Estimates, from a fitted model

For each compound: ML-estimated volume per atom [Å³ per atom]; ML-estimated enthalpy of formation [eV/atom]
NpAsSe is 22, -1.36
Ag2VNpBaO7 (No. 14) is 14.6, -2.29
Zn2Al2U is 18.6, -0.32
OsThGe3 is 19.2, -0.55
AgThCsTe3 is 37, -1.15
Cs2U3MnS11 is 27, -1.45
K3U3Te2O13 is 17.3, -2.60
H2U3BaSe11 is 25, -1.13
Th2Si2Pt3 is 19.5, -1.21
K2PoCl6 is 30, -1.46
NpH10F2O7 is 9.6, -1.50
CdU is 24, 0.01
Pu2SeO2 is 18.8, -3.17
ThGaN is 18.9, -1.28
Np2LiB6N3 is 10.4, -0.93
Th0.98Ca0.02CoSn is 21, -0.54
NpMnAs2O8 is 13.7, -2.07
W2UK2O8 is 16.1, -2.64